Surrogate-model predictions

formula & space group & case & theory & remark & result \\
\hline
rhombohedral PdCoO2(01-12)/tetragonal BaNb7O9(001) interface & - & - & ML-r2SCAN+rVV10 & this method failed a lab check & interfacial work of separation 1.87 J m-2 \\
ZnInScSiN4 & I-4 & - & ML-hybrid DFT (HSE06) & - & E_f -0.78 eV atom⁻¹ \\
CdS/Ge0.0625Si0.9375 heterostructure, (110) orientation, at the in-plane lattice constant of Si0.0625Ge0.9375 & - & - & ML-HSE06 with spin–orbit coupling & this method failed a lab check & valence band lineup (first layer measured from the second layer) -1.26 eV \\
orthorhombic Hf3AlN(010)/rhombohedral InGaZnO4(11-20) interface & - & - & ML-r2SCAN+rVV10 & this method failed a lab check & interfacial work of separation 3.88 J m-2 \\
ScHg2Bi3Te6Se2 & Ima2 & - & ML-DFT (r2SCAN) & - & bulk modulus K 33.5 GPa \\
AgPS3 & C2/m & neutral missing S atom (VS), sulfur-rich environment & ML-DFT (r2SCAN) & - & formation enthalpy 0.89 eV \\
C12H14I2N2O8 & P-1 & - & ML-DFT (r2SCAN) & - & CBM effective mass 4.6 m₀ \\
Pt4InB & C2/c & (100) surface plane & ML-DFT (r2SCAN) & - & work function φ 4.77 eV \\
P42/mnm MgF2(100) on P63/m AcCl3(11-20), fit 2 & - & - & ML-r2SCAN+rVV10 & this method failed a lab check & interfacial work of separation 0.41 J m-2 \\
Ta3V8Cu & R3m & - & ML-DFT (r2SCAN) & - & E_f 0.02 eV atom⁻¹ \\
Nb2Se3 on InAlAs2(001) & - & - & ML-DFT (r2SCAN) & - & interfacial energy σ 0.75 J m-2 \\
Rh2Sb3 & I4/mmm & (001) surface plane & ML-RPBE & - & DFT-RPBE adsorption energy E_ads of N 1.69 eV \\
amorphous Si44Al31Y25 oxide & - & - & ML-DFT (r2SCAN) & a learned potential made the glass & static dielectric constant ε0 8.4 \\
Ca3Gd2Te5O17 & C2/m & (20-1) surface plane & ML-DFT (r2SCAN) & - & VBM depth below vacuum 5.82 eV \\
Ca2SbMoO6 & P21/c & neutral O vacancy, O-rich & ML-DFT (r2SCAN) & - & formation enthalpy 4.28 eV \\
K2BaGe2Te4 & C2/m & - & ML-r2SCAN+rVV10 & - & effective mass of holes 0.85 m₀ \\